formula; space group; functional; result
Rb2MgHgKrF8; P1; ML-r2SCAN, quasi-harmonic to first order; average linear CTE at room temperature (r2SCAN) 27.0 ppm/K
triclinic Cs2LiNbS4; #2; ML-r2SCAN+rVV10; average linear thermal expansion coefficient at room temperature 26.9 ppm/K